At the ML-r²SCAN level, MoPd₅Cu₂ [R3̄m] shows a plasma frequency of 4.35 eV.
According to ML-r²SCAN, AlGeAsO₆ [Pmn2₁] has an effective mass of electrons of 0.32 m₀.
At the ML-HSE06 with spin–orbit coupling level, In₀.₂₅Al₀.₂₅Ga₀.₅As/Cd₀.₉₃₇₅Mg₀.₀₆₂₅S₀.₀₆₂₅Se₀.₉₃₇₅ grown on InP(110) (remark: this method failed a lab check) shows a valence band offset ΔE_v (positive if lower in the second layer) of 0.75 eV.
According to ML-r²SCAN, a dilute Zn solute in Cu [Fm-3m] has a solution energy E_sol (elemental solute reference) of -0.26 eV.
At the ML-r²SCAN with HSE06 band edges level, a La₅Si₃/SiGe(100) Schottky contact (remark: this method failed a lab check) shows an electron injection barrier of 0.41 eV.
According to ML-r²SCAN+rVV10, F-43m HoNiSb(110) on Imma Zn2SnO4(100) [spinel (110)] (remark: this method failed a lab check) has a W_sep of 2.23 J/m².
According to ML-r²SCAN, Ba₃Ca on an a-SiO₂ substrate (remark: a learned potential made the glass) has a work of separation W_sep without relaxation of 3.11 J/m².
At the ML-r²SCAN level, the YAgPtSe₄(110) surface [P4₁22] shows a surface energy σ of 0.56 J/m².
At the ML-r²SCAN level, an YIn₃/In₂AsP(110) Schottky contact shows an areal energy density of the interface of 0.24 J/m².
At the ML model of a learned potential level, amorphous Si–Y–O–N (27.3 at.% Si, 10.6 at.% Y, 45.3 at.% O and 16.8 at.% N) shows a mass density (ρ) of 3.37 g cm⁻³.
At the ML-r²SCAN level, NaScHf2Se6 [C2/m] shows a shear modulus μ of 18.6 GPa.
According to ML-GGA-PBEsol, Ni₆Bi₃As₃P [P2₁/c] has a shear modulus μ of 38.5 GPa.
According to ML-r²SCAN+rVV10, the Rb₂WO₄(0001) surface [P3̄m1] has an ionization energy of 5.76 eV.
According to ML-r²SCAN, Hf2O(PO4)2 [C2/m] has a low-frequency dielectric constant of 8.9.
According to ML-evGW0, GeSi₄S₆ [F4̄3m] has a predicted bandgap of 3.56 eV.
According to ML-r²SCAN, crystalline Mo₃ScN₄ on an a-HfO₂ substrate (remark: a learned potential made the glass) has a work of separation W_sep without relaxation of 2.17 J/m².
According to ML-r²SCAN, Mg₂SiSeS₂ [Imm2] has a valence-band hole effective mass of 0.50 m₀.
At the ML-r²SCAN+rVV10 with HSE06 band edges level, the cubic RbF(100)/cubic AgBr(100) heterojunction shows a valence band offset ΔE_v (positive if lower in the substrate) of -3.05 eV.
At the ML-HSE06 with spin–orbit coupling level, AlGaN (Al content 87.5%)/In₀.₁₂₅Al₀.₁₂₅Ga₀.₇₅N grown on AlN(0001) (remark: this method failed a lab check) shows a valence band offset ΔE_v (positive if lower in the second layer) of -0.95 eV.
At the ML-r²SCAN level, the GdCo₃B₂(112̄0) surface [P6/mmm] shows a vacuum work function of 3.74 eV.
According to an ML model of a dielectric-dependent hybrid with spin–orbit coupling, PbZrO3/KNbO3 on SrZr0.75Sn0.25O3(001) (remark: this method failed a lab check) has a valence band offset ΔE_v (positive if lower in the second layer) of 0.52 eV.
According to ML-r²SCAN, BaTa on an a-HfO₂ substrate (remark: a learned potential made the glass) has a work of separation W_sep without relaxation of 2.33 J/m².
According to ML-r²SCAN, crystalline MoAlN2 on amorphous HfO2 with 4.5 O/nm² between them (remark: a learned potential made the glass) has a work of separation W_sep without relaxation of 4.55 J/m².
At the ML-r²SCAN+U level, CaFe₃(TaO₄)₄ [Pm] shows a valence-band hole effective mass of 4.4 m₀.